Estimates for ideal, clean interfaces

When F-43m AlSb(110) on Pm-3m RbCaF3(110) is calculated with ML-predicted r2SCAN+rVV10, the ideal work of separation is 1.13 J m-2.

When L12 VRh3(110) deposited on tetragonal Fe2B(001) is calculated with ML-predicted r2SCAN+rVV10, the ideal work of separation is 5.35 J m-2.

We ran ML-predicted r2SCAN+rVV10 on cubic BaSnO3(100) deposited on rhombohedral Ba2NF(01-12) and found that its ideal work of separation is 1.95 J m-2.

When the CuZn(110)–IrO2(100) (rutile type) interface is calculated with ML-predicted r2SCAN+rVV10 (remark: this method has passed no lab check, and failed one on pairs that react), the ideal work of separation is 2.7 J m-2.

We ran ML-predicted r2SCAN+rVV10 on hexagonal WSe2(0001) deposited on monoclinic SrBi2O4(100) and found that its ideal work of separation is 0.29 J m-2.

We ran ML-predicted r2SCAN+rVV10 on cubic FeNi3(110) deposited on rhombohedral CuGaO2(01-12) (remark: this method failed a lab check: work of separation) and found that its ideal work of separation is 1.72 J m-2.

When cubic RhSi(100) deposited on rhombohedral KLaTe2(10-14) is calculated with ML-predicted r2SCAN+rVV10 (remark: this method failed a lab check: work of separation), the ideal work of separation is 1.17 J m-2.

We ran ML-predicted r2SCAN+rVV10 on P-3m1 BaMg2Bi2(0001) on P-3m1 CaMg2Sb2(0001) and found that its ideal work of separation is 1.35 J m-2.

When tetragonal Zr2Ni(211) deposited on cubic ZrRu(110) is calculated with ML-predicted r2SCAN+rVV10, the ideal work of separation is 3.97 J m-2.

We ran ML-predicted r2SCAN+rVV10 on orthorhombic Hf3AlN(001) deposited on tetragonal Nb5Ge3(101) and found that its ideal work of separation is 3.96 J m-2.

When P6/mmm NbB2(10-11) on P42/mnm IrO2(110) is calculated with ML-predicted r2SCAN+rVV10, the ideal work of separation is 3.02 J m-2.

We ran ML-predicted r2SCAN+rVV10 on Pm-3m NbIr3(100) on I4/mcm Hf2Ge(112) and found that its ideal work of separation is 4.96 J m-2.